Values estimated by a neural network for real and hypothetical materials (not first-principles results):

ML-r²SCAN+U run on FeBe4La4NO14 in Cc finished: formation energy = -2.9 eV/atom